Estimates for ideal, clean interfaces

1. NiAl(110) on ZrO2-ended BaZrO3(001) (cubic perovskite structure): estimated r2SCAN+rVV10 (remark: this method failed a lab check: a work of adhesion's change between two substrates) work of separation 1.3 J/m²
2. R-3m KLaO2(0001) on Pnma GeSe(100): estimated r2SCAN+rVV10 work of separation 0.2 J/m²
3. sodium telluride (110) [Fm3̄m] on top of titanium cobalt antimonide (110) [F4̄3m]: estimated r2SCAN+rVV10 work of separation 1 J/m²
4. Pt₅Se₄(001) [P2₁/c] on top of Ba₂NF(101̄4) [R3̄m]: estimated r2SCAN+rVV10 (remark: this method failed a lab check: work of separation) work of separation 1.4 J/m²
5. iron(110) [Im3̄m] on top of NaTmS₂(101̄4) [R3̄m]: estimated r2SCAN+rVV10 (remark: this method failed a lab check: work of separation) work of separation 1.7 J/m²
6. Nb₃Au(111) [Pm3̄n] on top of NbGa₃(001) [I4/mmm]: estimated r2SCAN+rVV10 work of separation 3.4 J/m²
7. bismuth diselenide (100) [C2/m] on top of potassium zinc fluoride (100) [Pm3̄m]: estimated r2SCAN+rVV10 work of separation 0.6 J/m²
8. nickel monosilicide (011) [Pnma] on top of copper cadmium germanium sulfide (110) [Pmn2₁]: estimated r2SCAN+rVV10 (remark: this method failed a lab check: work of separation) work of separation 1.2 J/m²
9. Fm-3m YB12(110) on P6/mmm TaB2(10-11): estimated r2SCAN+rVV10 work of separation 3 J/m²
10. iridium oxide (101) [P4₂/mnm] on top of Mg₂PN₃(100) [Cmc2₁]: estimated r2SCAN+rVV10 (remark: this method failed a lab check: work of separation) work of separation 3 J/m²
11. yttrium diboride (101̄0) [P6/mmm] on top of LaCu₂(0001) [P6/mmm]: estimated r2SCAN+rVV10 work of separation 4.1 J/m²
12. titanium diboride (101̄1) [P6/mmm] on top of LaZn₅(101̄0) [P6/mmm]: estimated r2SCAN+rVV10 work of separation 2.8 J/m²